{"formula": "LaYNi4P4", "sg": "P4/mmm, No. 123", "xc": "ML-DFT (r2SCAN)", "bulk elastic modulus [GPa]": 133}
{"formula": "Th4Si3S", "sg": "I4/mmm, No. 139", "xc": "ML-DFT (r2SCAN)", "bulk elastic modulus [GPa]": 97}
{"formula": "BeSnP2", "sg": "Pca21", "xc": "ML-DFT (r2SCAN)", "bulk elastic modulus [GPa]": 79}
{"formula": "As3Te2", "sg": "R-3m", "xc": "ML-r2SCAN+rVV10", "bulk elastic modulus [GPa]": 41}
{"formula": "Be3Al4In2O12", "sg": "P-1, No. 2", "xc": "ML-DFT (r2SCAN)", "bulk elastic modulus [GPa]": 202}
{"formula": "AgAlSnS4", "sg": "I-4, No. 82", "xc": "ML-r2SCAN+rVV10", "bulk elastic modulus [GPa]": 38}
{"formula": "Li2Ca12Dy3Ho4O21", "sg": "P-3m1", "xc": "ML-DFT (r2SCAN)", "bulk elastic modulus [GPa]": 124}
{"formula": "Ti3Cr6Sn8Ge4Se2S4", "sg": "I4/mmm, No. 139", "xc": "ML-r2SCAN+rVV10", "bulk elastic modulus [GPa]": 85}
{"formula": "NdNiN2", "sg": "Amm2", "xc": "ML-DFT (r2SCAN)", "bulk elastic modulus [GPa]": 160}
{"formula": "BaZnCu2", "sg": "Pnma, No. 62", "xc": "ML-DFT (r2SCAN)", "bulk elastic modulus [GPa]": 48}
{"formula": "Na4BaZr2Si10B2O30", "sg": "P-1, No. 2", "xc": "ML-r2SCAN+rVV10", "bulk elastic modulus [GPa]": 75}
{"formula": "BaLaMg4Ge2", "sg": "P-6m2", "xc": "ML-DFT (r2SCAN)", "bulk elastic modulus [GPa]": 41}
{"formula": "NaCa2PuO6", "sg": "P21/c, No. 14", "xc": "ML-r2SCAN+U", "bulk elastic modulus [GPa]": 85}
{"formula": "Ta5Co4Zn", "sg": "P4/mmm", "xc": "ML-DFT (r2SCAN)", "bulk elastic modulus [GPa]": 203}
{"formula": "Rb4Cd4CoAgS2O14", "sg": "C2, No. 5", "xc": "ML-r2SCAN+rVV10", "bulk elastic modulus [GPa]": 51}
{"formula": "Th7ZrN8H8", "sg": "F-43m, No. 216", "xc": "ML-DFT (r2SCAN)", "bulk elastic modulus [GPa]": 140}
{"formula": "Ca8In2Ge", "sg": "C2/m, No. 12", "xc": "ML-DFT (r2SCAN)", "bulk elastic modulus [GPa]": 28}
{"formula": "LaTa5MnAl3Au3", "sg": "Pmmn, No. 59", "xc": "ML-DFT (r2SCAN)", "bulk elastic modulus [GPa]": 137}
{"formula": "Mg2AlNbO6", "sg": "P21/c", "xc": "ML-r2SCAN+rVV10", "bulk elastic modulus [GPa]": 198}
{"formula": "OsCo2Pt3", "sg": "Cmmm, No. 65", "xc": "ML-DFT (r2SCAN)", "bulk elastic modulus [GPa]": 252}
{"formula": "Cs2BrClF8", "sg": "Immm, No. 71", "xc": "ML-DFT (r2SCAN)", "bulk elastic modulus [GPa]": 16}
{"formula": "Sc3ZrSn2", "sg": "P-4m2, No. 115", "xc": "ML-DFT (r2SCAN)", "bulk elastic modulus [GPa]": 80}
{"formula": "Ba7Ca16CdBr48", "sg": "P31m, No. 157", "xc": "ML-DFT (r2SCAN)", "bulk elastic modulus [GPa]": 21}
{"formula": "CaSc2Ga9", "sg": "P4/mmm, No. 123", "xc": "ML-DFT (r2SCAN)", "bulk elastic modulus [GPa]": 71}
{"formula": "VNiGa8", "sg": "Pm-3m, No. 221", "xc": "ML-DFT (r2SCAN)", "bulk elastic modulus [GPa]": 93}
{"formula": "CsCoCuSF10", "sg": "Pca21", "xc": "ML-DFT (r2SCAN)", "bulk elastic modulus [GPa]": 26}
{"formula": "FeAlB2As4O16", "sg": "I-4, No. 82", "xc": "ML-r2SCAN+U", "bulk elastic modulus [GPa]": 30}
{"formula": "TlGeF5", "sg": "C2/c, No. 15", "xc": "ML-DFT (r2SCAN)", "bulk elastic modulus [GPa]": 24}
{"formula": "PdCo3", "sg": "Im-3", "xc": "ML-DFT (r2SCAN)", "bulk elastic modulus [GPa]": 200}
{"formula": "FeTe5PSeS3", "sg": "P-1, No. 2", "xc": "ML-r2SCAN+rVV10", "bulk elastic modulus [GPa]": 17}
{"formula": "Sc2Ti5MoP2N4", "sg": "Imma, No. 74", "xc": "ML-DFT (r2SCAN)", "bulk elastic modulus [GPa]": 205}
{"formula": "La2Zr10In3Mo", "sg": "P-42m", "xc": "ML-DFT (r2SCAN)", "bulk elastic modulus [GPa]": 84}